According to ML-r2SCAN, Ca₂LaPd in #62 has a ħω_p of 1.7 eV.
According to ML-r2SCAN, Sc₂Hf₆Ga₃Si₄Br in #123 has an incompressibility of 102 GPa.
According to ML-HSE06, FrCs₃V₂F₈ in #2 has an E_form of -2.9 eV/atom.
According to ML-r2SCAN, Gd(SO₄)F in #14 (for T = 300 K) has a lattice thermal conductivity κ_l in the absence of isotopic disorder of 1.6 W/(m K).
According to ML-r2SCAN, melt-quenched amorphous tantalum-magnesium-boron (49 at.% Ta, 19 at.% Mg and 32 at.% B) (remark: a learned potential made the glass) has a mass density (ρ) of 10.7 g/cm³.
According to ML-HSE06, NiCl₃ in #150 has an estimated E_gap of 0.9 eV.
At the ML-r2SCAN+rVV10 level, glassy In-Zn-W-O (cation ratio In:Zn:W = 48:40:12) (remark: a learned potential made the glass) shows a tensile modulus of 94 GPa.
At the ML-r2SCAN+rVV10 level, amorphous La33Hf30Ti30Y7 oxide (remark: a learned potential made the glass) shows an E_form of -3.7 eV/atom.